{"compound": "PaTe2O8I", "space_group": "No. 164", "method": "ML-r2SCAN", "volume [Å³/atom]": 18}
{"compound": "Y4GeAs2", "space_group": "No. 122", "method": "ML-r2SCAN+rVV10", "volume [Å³/atom]": 24}
{"compound": "GaFe2B", "space_group": "No. 187", "method": "ML-r2SCAN", "volume [Å³/atom]": 11}
{"compound": "Na2Ca2TeO6", "space_group": "P-1", "method": "ML-r2SCAN", "volume [Å³/atom]": 13}